Estimates from a network trained on simulations (not calculations):

cubic ordered In$_{0.875}$Al$_{0.125}$P (space group F$\bar{4}$3m, #216), gallium replacing aluminum, in the growth limit that most favours this defect / ML-r2SCAN+rVV10 with HSE06 band edges (remark: further charges may be stable) / defect formation energy with E$_{F}$ halfway between the VBM and CBM 0.01 eV